Output of a DFT surrogate for known or invented materials (not first-principles results)

Within ML-HSE06 on a learned potential's paths, O migration by the vacancy mechanism in SrTiO3 (space group R3m) (charge: -2, path: the easiest) is found to have a diffusion barrier of 0.4 eV.
Within ML-r2SCAN on a learned potential's paths, P migration by the vacancy mechanism in MoP2 (space group R-3m) (path: the easiest) is found to have a diffusion barrier of 0.8 eV.
Cd vacancy diffusion in rhombohedral CdInPSe (space group R3m) (ion charge: 2, path: the easiest) was studied in ML-HSE06 on a learned potential's paths, where its diffusion barrier equals 1.0 eV.
Ru vacancy diffusion in tetragonal Ru₄CuAl₅ (space group P4/mmm) (path: the easiest) was studied in ML-r2SCAN on a learned potential's paths, where its diffusion barrier equals 2.4 eV.
Within ML-r2SCAN+rVV10 on a learned potential's paths, Geᵢ migration in rhombohedral Ge₄Te₃ (space group R3̄m) (path: the easiest) is found to have a diffusion barrier of 0.4 eV.
Within ML-HSE06 on a learned potential's paths, Fᵢ migration in monoclinic Tl₂Bi₂(SeO₃)₃F₂ (space group Cm) (ion charge: -1, path: the easiest) is found to have a diffusion barrier of 0.4 eV.
Within ML-HSE06 on a learned potential's paths, O vacancy diffusion in rhombohedral nickel titanium oxide (NiTiO₃) (space group R3̄) (ion charge: -2, path: the easiest) is found to have a diffusion barrier of 0.9 eV.
Within ML-HSE06 on a learned potential's paths, O vacancy diffusion in C-type dipraseodymium trioxide (ion charge: -2, path: the easiest) is found to have a diffusion barrier of 0.8 eV.
S vacancy diffusion in rhombohedral As₂Se₂S (space group R3̄m) (ion charge: -2, path: the easiest) was studied in ML-r2SCAN+rVV10 on a learned potential's paths, where its diffusion barrier equals 0.8 eV.
Within ML-r2SCAN on a learned potential's paths, O vacancy diffusion in monoclinic Hf₂TeO₆ (space group P2₁/c) (ion charge: -2, path: the easiest) is found to have a diffusion barrier of 0.8 eV.
Within ML-r2SCAN on a learned potential's paths, Pd vacancy diffusion in orthorhombic Ti₂VPd (space group Ama2) (path: the easiest) is found to have a diffusion barrier of 1.8 eV.
Within ML-r2SCAN+rVV10 on a learned potential's paths, Clᵢ migration in orthorhombic cadmium dichloride (CdCl₂) (space group Pnma) (ion charge: -1, path: the easiest) is found to have a diffusion barrier of 0.3 eV.
Within ML-r2SCAN on a learned potential's paths, O vacancy diffusion in cubic yttrium monoaluminate (YAlO₃) (space group Pm3̄m) (ion charge: -2, path: the easiest) is found to have a diffusion barrier of 0.5 eV.
Alᵢ migration in monoclinic Al₂UO₆ (space group C2/m) (ion charge: 2, path: the easiest) was studied in ML-r2SCAN on a learned potential's paths, where its diffusion barrier equals 1.0 eV.
Within ML-r2SCAN on a learned potential's paths, S vacancy diffusion in orthorhombic ScAsS (space group Pnma) (path: the easiest) is found to have a diffusion barrier of 1.5 eV.
Within ML-r2SCAN+rVV10 on a learned potential's paths, Agᵢ migration in tetragonal AgMg₂SbSe₄ (space group I4̄2m) (ion charge: 1, path: the easiest) is found to have a diffusion barrier of 0.2 eV.
Oᵢ migration in monoclinic LiSr₂Bi₂O₆ (space group P2₁) (path: the easiest) was studied in ML-r2SCAN+rVV10 on a learned potential's paths, where its diffusion barrier equals 0.9 eV.
Within ML-r2SCAN on a learned potential's paths, Gd vacancy diffusion in trigonal Li₃GdSb₂ (space group P3̄m1) (path: the easiest) is found to have a diffusion barrier of 1.9 eV.
O migration by the vacancy mechanism in BeWO4 (space group P-43m) (charge: -2, path: the easiest) was studied in ML-HSE06 on a learned potential's paths, where its diffusion barrier equals 1.0 eV.
Gd vacancy diffusion in cubic gadolinium(III) oxide (Gd₂O₃) (space group Ia3̄) (ion charge: 3, path: the easiest) was studied in ML-r2SCAN on a learned potential's paths, where its diffusion barrier equals 2.5 eV.
Within ML-r2SCAN+U on a learned potential's paths, Ho vacancy diffusion in fergusonite holmium orthoniobate (ion charge: 3, path: the easiest) is found to have a diffusion barrier of 3.2 eV.
Within ML-r2SCAN on a learned potential's paths, Nb migration by the vacancy mechanism in NbGe6 (space group P6/mmm) (path: the easiest) is found to have a diffusion barrier of 2.3 eV.
Pt vacancy diffusion in tetragonal PtThTe (space group P4/nmm) (path: the easiest) was studied in ML-r2SCAN on a learned potential's paths, where its diffusion barrier equals 1.4 eV.
Ag vacancy diffusion in rhombohedral Ag₃TaTeSe₃ (space group R3m) (ion charge: 1, path: the easiest) was studied in ML-HSE06 on a learned potential's paths, where its diffusion barrier equals 0.6 eV.
Sb migration by the vacancy mechanism in GaSb (space group F-43m) (charge: -3, path: the easiest) was studied in ML-r2SCAN on a learned potential's paths, where its diffusion barrier equals 1.9 eV.
Within ML-r2SCAN+rVV10 on a learned potential's paths, O vacancy diffusion in orthorhombic Ni₂FeO₄ (space group Cmmm) (ion charge: -2, path: the easiest) is found to have a diffusion barrier of 1.5 eV.
Within ML-r2SCAN on a learned potential's paths, Al migration by the vacancy mechanism in AlNb3O6 (space group R-3c) (charge: 2, path: the easiest) is found to have a diffusion barrier of 1.9 eV.
Within ML-HSE06 on a learned potential's paths, Pa vacancy diffusion in monoclinic Ba₂ScPaO₆ (space group C2/m) (ion charge: 2, path: the easiest) is found to have a diffusion barrier of 3.4 eV.
Within ML-HSE06 on a learned potential's paths, Cu vacancy diffusion in tetragonal CuGeP₂ (space group I4̄2d) (ion charge: 2, path: the easiest) is found to have a diffusion barrier of 1.0 eV.
Nb migration by the vacancy mechanism in NbRuO4 (space group P21/c) (charge: 3, path: the easiest) was studied in ML-HSE06 on a learned potential's paths, where its diffusion barrier equals 2.4 eV.
Li vacancy diffusion in tetragonal LiAg₂PO₄ (space group I4̄) (ion charge: 2, path: the easiest) was studied in ML-HSE06 on a learned potential's paths, where its diffusion barrier equals 0.5 eV.
Within ML-HSE06 on a learned potential's paths, Ba vacancy diffusion in triclinic BaW(VO₄)₂ (space group P1̄) (ion charge: 2, path: the easiest) is found to have a diffusion barrier of 1.7 eV.